Surrogate-model predictions

CuTe(001) [Pmmn] on top of Li₂S(110) [Fm3̄m] / surrogate r²SCAN+rVV10 (remark: this method failed a lab check: work of separation) / ideal work of separation 0.27 J/m²
R-3m Ti5Al2C3(0001) on P63/mmc Nb2AlC(0001) / surrogate r²SCAN+rVV10 / ideal work of separation 5.1 J/m²
HoTl(100) [Pm3̄m] on top of Ti₂O₃(011̄2) [R3̄c] / surrogate r²SCAN+rVV10 / ideal work of separation 2.8 J/m²
Pm-3m HoRh(111) on P63/mmc Lu(10-11) / surrogate r²SCAN+rVV10 / ideal work of separation 3.43 J/m²
YPd₃(100) [Pm3̄m] on top of ZrGe₂(001) [Cmcm] / surrogate r²SCAN+rVV10 / ideal work of separation 3.12 J/m²
Ag(110) [Fm3̄m] on top of ZnAl₂Te₄(100) [I4̄] / surrogate r²SCAN+rVV10 (remark: this method failed a lab check: work of separation) / ideal work of separation 0.71 J/m²
Ga(010) on Al-ended V2AlC(0001) (211 MAX structure) / surrogate r²SCAN+rVV10 (remark: this method has passed no lab check, and failed one on pairs that react) / ideal work of separation 2.07 J/m²
HgIn(101̄4) [R3̄m] on top of PdGe(011) [Pnma] / surrogate r²SCAN+rVV10 / ideal work of separation 1.62 J/m²
P4/nmm ZrS(001) on R-3c GaF3(01-12) / surrogate r²SCAN+rVV10 (remark: this method failed a lab check: work of separation) / ideal work of separation 0.98 J/m²
Pnma PtSi(100) on Pnma MoGe2(001) / surrogate r²SCAN+rVV10 / ideal work of separation 3.24 J/m²
ZrTe(101̄1) [P6̄m2] on top of Sc₂C(101̄0) [P3̄m1] / surrogate r²SCAN+rVV10 / ideal work of separation 1.97 J/m²
Ti₅Al₂C₃(0001) [R3̄m] on top of VB₂(101̄1) [P6/mmm] / surrogate r²SCAN+rVV10 / ideal work of separation 4.72 J/m²
RbErS₂(0001) [R3̄m] on top of RbSmO₂(101̄4) [R3̄m] / surrogate r²SCAN+rVV10 / ideal work of separation 0.24 J/m²
Re(0001) in contact with TaN-terminated Ta₂N(101̄1) / surrogate r²SCAN+rVV10 (remark: this method has passed no lab check, and failed one on pairs that react) / ideal work of separation 3.67 J/m²
ZnAl₂O₄(100) [Fd3̄m] on top of ThOS(001) [P4/nmm] / surrogate r²SCAN+rVV10 / ideal work of separation 2.15 J/m²
NdZn(111) [Pm3̄m] on top of Cr₃Si(100) [Pm3̄n] / surrogate r²SCAN+rVV10 / ideal work of separation 3.16 J/m²
Ag(001) on KBr(110) (rock salt structure) / surrogate r²SCAN+rVV10 (remark: this method failed a lab check: a work of adhesion's change between two substrates) / ideal work of separation 0.43 J/m²
Mo₃Te₄(011̄2) [R3̄] on top of Y₂C₃(110) [I4̄3d] / surrogate r²SCAN+rVV10 / ideal work of separation 1.59 J/m²
LaPt₂(111) [Fd3̄m] on top of MgSiN₂(010) [Pna2₁] / surrogate r²SCAN+rVV10 (remark: this method failed a lab check: work of separation) / ideal work of separation 2.04 J/m²
P63/mmc PdTe(10-11) on Pnma Ir3Si4(100) / surrogate r²SCAN+rVV10 / ideal work of separation 2.22 J/m²
B(101̄1) [R3̄m] on top of AlSb(111)A [F4̄3m] / surrogate r²SCAN+rVV10 / ideal work of separation 1.86 J/m²
P21/m TiS3(101) on P21/m HfS3(001) / surrogate r²SCAN+rVV10 / ideal work of separation 0.26 J/m²
Al₃Sc(111) in contact with B-terminated YB₂(0001) / surrogate r²SCAN+rVV10 (remark: this method has passed no lab check, and failed one on pairs that react) / ideal work of separation 4.34 J/m²
Tc(0001) [P6₃/mmc] on top of MgB₉N(101̄1) [R3̄m] / surrogate r²SCAN+rVV10 (remark: this method failed a lab check: work of separation) / ideal work of separation 4.04 J/m²